Surrogate-model predictions

[ML-predicted HSE06] monoclinic HfO2 [P21/c], K on Hf's site next to a vacancy of O (remark: shallow levels aren't counted): (−/+) transition level below the conduction band = 4.38 eV
[estimated HSE06] 4H-SiC, Au_C-P_Si complex: pairing energy (neutral defects, energy released on pairing) = 3.14 eV